Neural-network predictions for materials that may not exist (not simulated directly)

With ML-r²SCAN+rVV10 with HSE06 band edges, we obtain for a film of GaSb(111)A on Cu$_2$ZnSnS$_4$(100) a valence-band offset (GaSb minus Cu$_2$ZnSnS$_4$) of 0.71 eV.

Calculations on B in Ni at 750 K with ML-r2SCAN meta-GGA yield a free energy of grain boundary segregation of -1.60 eV.

Calculations on a LaTe contact on AlN(0001) with ML-r2SCAN meta-GGA yield an interfacial energy of 1.67 J/m^2.

With ML-r2SCAN meta-GGA, we obtain for GeNbO (#4) a heat of formation of -1.44 eV per atom.